These calculated values have been blurred a little, so none is exact

F on S's site next to a vacancy of Mo in bulk 2H-MoS2 was studied in approximate HSE06, where its binding energy, neutral complex from neutral partners equals 2.89 eV.
Within approximate HSE06, the first-neighbour pair formed by a single Zn vacancy and the Zn monovacancy in zinc-blende ZnSe (space group F-43m) (remark: v_Zn–v_Zn can rearrange into a lower defect) is found to have an energy released by the reaction v_Zn(-2) + v_Zn(-1) → v_Zn–v_Zn(-3) of -0.37 eV.
Within approximate HSE06, F on C's site next to Ge on Si's site in 4H-SiC is found to have a binding energy (attraction positive) for F_C(0) + Ge_Si(0) → F_C–Ge_Si(0) of 0.63 eV.
Within approximate HSE06, the Sr-on-Hf substitution as a nearest neighbour of the F-on-O substitution in monoclinic HfO2 is found to have a binding energy at E_F = mid-gap of 0.82 eV.
Within approximate HSE06, the Si_Ga-Zn_Ga complex in wurtzite GaN is found to have a defect-pair binding energy for Si_Ga(+1) + Zn_Ga(-1) → Si_Ga–Zn_Ga(0) of 0.49 eV.
A single O vacancy next to one Fe atom in place of a host Ti atom in tetragonal SrTiO3 was studied in approximate HSE06 (remark: sensitive to the host's soft mode; the perfect host can distort, which the reference lacks), where its energy gain upon Fe_Ti(0) + v_O(+2) → Fe_Ti–v_O(+2) equals 0.14 eV.
The F-on-O substitution as a nearest neighbour of F at an interstitial site in bixbyite In2O3 (space group Ia-3) was studied in approximate HSE06 (remark: F_i can rearrange into a lower defect), where its neutral binding energy equals 2.35 eV.
Within approximate HSE06, Se on Si's site next to Te on Si's site in silicon is found to have a binding energy (positive if they attract) (Se_Si(0) + Te_Si(+1) → Se_Si–Te_Si(+1)) of 2.04 eV.
Within approximate HSE06, the first-neighbour pair formed by the B-on-N substitution and B substituting for N in h-BN (space group P63/mmc) is found to have a reaction energy gain for B_N(-1) + B_N(-1) → B_N–B_N(-2) of 0.99 eV.
Within approximate HSE06, substitutional Te on the As site and substitutional As on the Ga site on neighbouring sites in zinc-blende GaAs is found to have a binding energy (positive if they attract) (Fermi level at mid-gap) of 0.23 eV.
Within approximate HSE06, the O_N-V_N pair in β-Si3N4 (space group P63/m) (remark: the host may rearrange around O_N(0)) is found to have a neutral-state association energy of 2.64 eV.
Within approximate HSE06, Ge on Al's site next to N on O's site in α-Al2O3 (remark: some electrons of Ge_Al(-3) may be the host's own) is found to have a binding energy (positive if they attract) (Fermi level at the conduction band's bottom) of -0.82 eV.
Sr substituting for La next to Hf at a site normally held by La in A-La2O3 was studied in approximate HSE06, where its binding energy (positive if they attract) (Fermi level at the conduction band's bottom) equals 0.17 eV.
The F_O-V_O pair in rutile GeO2 was studied in approximate HSE06, where its Fermi-level-dependent binding energy at mid-gap equals -0.4 eV.
Interstitial Na in the first coordination shell of substitutional N on the O site in α-quartz SiO2 was studied in approximate HSE06, where its defect-pair binding energy for N_O(-1) + Na_i(+1) → N_O–Na_i(0) equals 0.99 eV.
Within approximate HSE06, a complex of calcium substituting for zirconium and substitutional calcium on the zirconium sublattice in monoclinic ZrO2 (remark: the host may rearrange around Ca_Zr–Ca_Zr(+1); a lower state of Ca_Zr–Ca_Zr(+1) may be missing; the host may rearrange around Ca_Zr(0)) is found to have a pair binding energy for a Fermi level at the host's own trapped hole's level of 0.52 eV.
Within approximate HSE06, a nearest-neighbor pair of the silicon vacancy and phosphorus in place of one germanium atom in SiGe, ordered as zinc blende (the real alloy is random) is found to have a binding energy (attraction positive) for P_Ge(+1) + v_Si(-3) → P_Ge–v_Si(-2) of 1.88 eV.
Within approximate HSE06, a Si_Ga substitution next to the P vacancy in zinc-blende GaP (remark: Si_Ga–v_P can rearrange into a lower defect; v_P can rearrange into a lower defect) is found to have a binding energy (positive if they attract) (Fermi level at the valence band's top) of -0.67 eV.
A H_i interstitial beside La on the Ca site in fluorite CaF2 was studied in approximate HSE06 (remark: the host may rearrange around La_Ca–H_i(-1)), where its energy gain upon La_Ca(0) + H_i(-1) → La_Ca–H_i(-1) equals 0.42 eV.
Within approximate HSE06, the Fe_Ga substitutional defect in the first coordination shell of the F_O substitutional defect in β-Ga2O3 is found to have an energy released by the reaction F_O(+1) + Fe_Ga(+1) → F_O–Fe_Ga(+2) of -0.19 eV.
Within approximate HSE06, Al on Y's site next to Ge on Y's site in bixbyite Y2O3 (remark: some electrons of Al_Y–Ge_Y(-5) may be the host's own; Al_Y–Ge_Y(-5) may not be converged; some electrons of Ge_Y(-3) may be the host's own) is found to have a binding energy of the -5 complex of 0.4 eV.
Within approximate HSE06, a single Be atom replacing Al and a vacant Al site on neighbouring sites in B3 AlAs (remark: the host may rearrange around Be_Al–v_Al(0); Be_Al–v_Al can rearrange into a lower defect; v_Al(+1) can rearrange into a lower defect; v_Al can rearrange into a lower defect) is found to have a binding energy (Fermi level at the valence band's top) of 0.84 eV.
Si at a site normally held by Ga next to Sn substituting for In in In0.5Ga0.5As, with In and Ga in alternate (001) planes (the real alloy is mostly random) was studied in approximate HSE06, where its binding energy of the complex formed via Si_Ga(+1) + Sn_In(+1) → Si_Ga–Sn_In(+2) equals -0.5 eV.
Substitutional Ga on the Zn site with a single Li atom replacing Zn as its nearest neighbour in crystalline InGaZnO4, with Ga and Zn ordered in rows was studied in approximate HSE06, where its binding energy in the neutral charge state equals 2.63 eV.